Machine-learning estimates, not calculations

formula	method	remark	work of separation [J/m²]
WSi2 (110) on As2Te3 (001)	estimated r2SCAN+rVV10	this method failed a lab check: work of separation	1.43
C2/m AlNbO4(20-1) on Pnma Mg2SiO4(100)	estimated r2SCAN+rVV10	-	0.93
Pm-3m ScRh3(100) on I-42d CuInS2(101)	estimated r2SCAN+rVV10	this method failed a lab check: work of separation	2.61
CoPt (101) on NbRu (111)	estimated r2SCAN+rVV10	-	4.41
Fm-3m Pd(111) on P42/mnm CoGa3(001)	estimated r2SCAN+rVV10	-	3.82
PbSe (110) on K2O (110)	estimated r2SCAN+rVV10	-	1.23
TiTc (110) on YPtSb (110)	estimated r2SCAN+rVV10	this method failed a lab check: work of separation	2.82
K (110)/α-cristobalite-type SiO2 (101) interface	estimated r2SCAN+rVV10	this method failed a lab check: a work of adhesion's change between two substrates	0.37
GaS (0001) on trigonal SiO2 (10-10)	estimated r2SCAN+rVV10	-	0.27
Nb2Se (001) on Tm (0001)	estimated r2SCAN+rVV10	-	2.41
Ag (111)/polar orthorhombic hafnia-type ZrO2 (100) interface	estimated r2SCAN+rVV10	this method failed a lab check: a work of adhesion's change between two substrates	0.73
ScPt3 (100) on NdRhO3 (001)	estimated r2SCAN+rVV10	this method failed a lab check: work of separation	3.04